| formula | symmetry | system | functional | remark | result |
|---|---|---|---|---|---|
| CdSe(10-10)–VIr3 interface | - | - | ML-r2SCAN with HSE06 band edges | this method failed a lab check | n-type SBH -0.10 eV |
| In0.3125Ga0.6875As/InAs0.5P0.5 on AlP0.25Sb0.75(001) | - | - | ML-HSE06 with spin–orbit coupling | this method failed a lab check | VBM of In0.3125Ga0.6875As relative to InAs0.5P0.5 0.33 eV |
| amorphous Si0.52Ca0.36B0.12O1.333N0.165 | - | - | ML-r2SCAN+rVV10 | a learned potential made the glass | formation energy relative to the pure elements -2.88 eV/atom |
| rhombohedral Bi18Pb3S14Sc4 | R-3m, No. 166 | - | ML-HSE06 | - | estimated energy band gap 0.00 eV |
| orthorhombic AuGaS2 | Cmmm, No. 65 | - | ML-r2SCAN+rVV10 | - | bulk modulus B 35.8 GPa |
| Ba2InTiO5 | Cmc21 | - | ML-r2SCAN+rVV10 | - | estimated energy band gap 0.47 eV |
| Li2TiWO6 | P21212 | - | ML-r2SCANh | - | static dielectric constant κ 40.4 |
| tetragonal AuCo2Ti3 | P4/mmm, No. 123 | - | ML-r2SCAN | - | formation energy per atom -0.38 eV/atom |
| Sr4Sb6O19 | P42mc | Y on Sr's site | ML-r2SCAN with HSE06 band edges | further charges may be stable | trap level Et − Ev (1+/0) 2.88 eV |
| triclinic B2GeO13Sb4Si | P1, No. 1 | - | ML-HSE06 | - | formation energy per atom -1.82 eV/atom |
| hexagonal BN(0001) on a hexagonal LiO(10-10) substrate | - | - | ML-r2SCAN+rVV10 with HSE06 band edges | - | VBM of BN relative to LiO -1.89 eV |
| amorphous Si0.72Sc0.2B0.08O0.762N0.732 | - | - | ML-r2SCAN | a learned potential made the glass | static relative permittivity εr 8.6 |
| orthorhombic GeSc4Te3 | Cmmm, No. 65 | - | ML-r2SCAN | - | modulus of elasticity in shear 41.9 GPa |
| monoclinic CrMoSe6 | C2, No. 5 | H_i | ML-r2SCAN with HSE06 band edges | further charges may be stable | trap level Et − Ev (1+/0) 0.67 eV |
| amorphous (SiO2)0.878(MgO)0.061(Y2O3)0.02(SrO)0.041 | - | - | ML-r2SCAN | a learned potential made the glass | estimated bandgap with tail states 4.69 eV |
| I4/mmm WSi2(001) on F-43m GaAs(110) | - | - | ML-r2SCAN+rVV10 | this method failed a lab check | separation work 1.55 J/m^2 |
| monoclinic Bi4Cr2GeSe6Te4 | P21, No. 4 | tellurium vacancy hopping, ion charge: -2, path: the easiest | ML-HSE06 on a learned potential's paths | - | activation energy for migration 1.25 eV |
| Ba4Fe3Se3I2O24 | Pca21 | - | ML-r2SCAN+U | - | average electron effective mass 6.5 m₀ |
| cubic MgN2O6 | Pa-3, No. 205 | - | ML-r2SCAN | - | formation energy per atom -0.98 eV/atom |
| amorphous (HfO2)0.561(Nb2O5)0.245(La2O3)0.194 | - | - | ML-r2SCAN | a learned potential made the glass | static relative permittivity εr 21.5 |
| orthorhombic CuPbS3Y | Pnma, No. 62 | Rh_Pb | ML-HSE06 | further charges may be stable | trap level Et − Ev (1+/0) 0.32 eV |
| Pnma BiCuS2(001) on P63mc InN(0001)A | - | - | ML-r2SCAN+rVV10 | this method failed a lab check | separation work 1.64 J/m^2 |
| Pna21 ZnGeN2(010) on F-43m GaAs(100), fit 4 | - | - | ML-r2SCAN+rVV10 | this method failed a lab check | separation work 1.81 J/m^2 |
| rhombohedral Fe3GeZn | R-3m, No. 166 | - | ML-r2SCAN | - | estimated energy band gap 0.00 eV |
| triclinic Cu4KO12P3 | P-1, No. 2 | - | ML-r2SCAN+U | - | bulk modulus B 81 GPa |
| (010)-oriented monoclinic Ag2CdGeSTe3 surface | Cm, No. 8 | - | ML-r2SCAN+rVV10 | - | surface energy γ 0.46 J/m^2 |
| delafossite CuCrO2(1-102) grown on monoclinic TiS3(001) | - | - | ML-r2SCAN+rVV10 | this method failed a lab check | separation work 0.59 J/m^2 |
| amorphous (Nb2O5)0.52(Ta2O5)0.48 | - | - | ML-r2SCAN+rVV10 | a learned potential made the glass | material density 5.65 g/cm3 |
| (10-12)-oriented hexagonal MnO3Sr surface | P63/mmc, No. 194 | from the bulk band edges | ML-r2SCAN+U | - | ionization energy 6.27 eV |
| amorphous (Ta2O5)0.708(HfO2)0.23(Al2O3)0.062 | - | - | ML-r2SCAN+rVV10 | a learned potential made the glass | formation energy relative to the pure elements -3.12 eV/atom |
| β-Al1.25Ga0.75O3/β-Al0.5In0.25Ga1.25O3 on β-In0.5Ga1.5O3(010) | - | - | an ML model of a dielectric-dependent hybrid with spin–orbit coupling | this method failed a lab check | CBM of β-Al0.5In0.25Ga1.25O3 relative to β-Al1.25Ga0.75O3 -0.91 eV |
| rhombohedral Bi6FeSe10 | R-3m, No. 166 | at 300 kelvin | ML-r2SCAN+rVV10 | - | isotopically pure lattice thermal conductivity 1.34 W/m·K |